Crystal	Symmetry	Case	Functional	Remark	Result
CaFe2O(AlO3)2	R32	-	ML-r²SCAN+U	-	G 29.2 GPa
NaBiTeSe	F-43m, no. 216	temperature: 300	ML-r²SCAN+rVV10	-	r2SCAN-BTE orientationally averaged lattice thermal conductivity at 300 K in the isotopically pure limit 1.08 W/(m K)
SnInBaOx glass (Sn:In:Ba = 70:19:11)	-	-	ML-r²SCAN+rVV10	a learned potential made the glass	density 6.43 g/cm3
Si2Bi3B8P3	P-43m, no. 215	-	ML-r²SCAN, quasi-harmonic to first order	-	αV/3 at 300 K (r2SCAN) 4.7 ×10⁻⁶ K⁻¹
GeS2	Ibam	(001) surface	an ML model of the study of adsorption in HSE06 (starting from r²SCAN+rVV10's structures)	-	adsorption energy E_ads of CO calculated with the HSE06 hybrid functional 0.02 eV
Sc8Si3S4	C2/m	neutral S vacancy, S-rich	ML-r²SCAN	-	energy of formation 4.74 eV
CaMn6Sn4	P4/mmm, no. 123	-	ML-r²SCAN	-	formation energy per atom -0.17 eV/atom
HfPd5	F-43m, no. 216	-	ML-r²SCAN	-	formation energy per atom -0.55 eV/atom
ordered CuAg3Te0.75Se2.25	P3m1, no. 156	-	ML-r²SCAN	-	bulk modulus 57 GPa
GdEuAg2O4	P-3m1, no. 164	-	ML-HSE06	-	predicted VBM–CBM gap 2.80 eV
N-terminated Ti3AlN(111)/Pd(001) interface	-	-	ML-r²SCAN+rVV10	this method failed a lab check	interfacial work of separation 4.43 J m⁻²
F-43m VFeSb(110)/I-42m Cu2CdSnTe4(001)	-	-	ML-r²SCAN+rVV10	this method failed a lab check	interfacial work of separation 1.53 J m⁻²
Mg4SbBr5	I41/amd, no. 141	-	ML-r²SCAN+rVV10	-	average electron effective mass 0.32 m₀
F4Ta2Ge5	Ibam, no. 72	-	ML-r²SCAN	-	bulk modulus 71 GPa
(012)-oriented PF3 surface	Pnma, no. 62	-	ML-r²SCAN+rVV10	-	surface energy γ 0.09 J m⁻²
GeF3	P42/mcm, no. 132	-	ML-HSE06	-	electronic contribution to the dielectric constant 2.47